Predictions of a model fitted to DFT for real and hypothetical materials (not first-principles results).

Calculations on the β-AlGaO3/β-(Al0.75In0.25)2O3 heterojunction on β-Al0.75Ga1.25O3(−201) with an ML model of a dielectric-dependent hybrid + SOC (remark: this method failed a lab check) yield a hole barrier from β-AlGaO3 into β-Al1.5In0.5O3 of -0.23 eV.
With an ML model of a dielectric-dependent hybrid + SOC, we obtain for the Ba0.5Ca0.5Hf0.25Ti0.75O3/LaGaO3 heterojunction on NaSbO3(001) (remark: this method failed a lab check) a hole barrier from Ba0.5Ca0.5Hf0.25Ti0.75O3 into LaGaO3 of 0.13 eV.